{"formula": "Hf8Al2CuRh4S6", "sg": "#194", "xc": "ML-r²SCAN", "cohesive energy including spin-orbit coupling [eV per atom]": 5.9}
{"formula": "Tm5Sn3C", "sg": "#193", "xc": "ML-r²SCAN", "intensity reflection coefficient at 550 nm [%]": 46}
{"formula": "YAg2Ru5B2", "sg": "Pm", "xc": "ML-r²SCAN", "intensity reflection coefficient at 650 nm [%]": 61}
{"formula": "La3Pt7Sn4", "sg": "#12", "xc": "ML-r²SCAN", "Drude plasma energy (maximum over directions) [eV]": 3.4}
{"formula": "Mo6V5Sb", "sg": "#71", "xc": "ML-r²SCAN", "R_min at the reflectivity dip [%]": 56}
{"formula": "Sc8Ti3Mn4Al4", "sg": "#12", "xc": "ML-r²SCAN", "product of resistivity and electron mean free path along the most favourable axis [×10⁻¹⁶ Ω m²]": 22}
{"formula": "Y5PtTe4", "sg": "#123", "xc": "ML-r²SCAN", "ε2^inter(2 eV)": 4.0}
{"formula": "K14AtI3Br2O4", "sg": "#1", "xc": "ML-r²SCAN", "non-SOC r2SCAN band gap [eV]": 1.8}